According to ML-r²SCAN, Ni5Re4 [P-3m1] has a magnetization M of 0.000 μ_B/atom.

At the ML-r²SCAN level, Dy3Sb5O12 [I-43m] (remark: 4f moments left out) shows a magnetization M of 0.000 μ_B/atom.

According to ML-r²SCAN, Ca2AsNiN [Amm2] has a magnetization M of 0.000 μ_B/atom.

At the ML-optB86b-vdW level, KFe11S44(BrS3) [P1] shows a magnetization M of 0.000 μ_B/atom.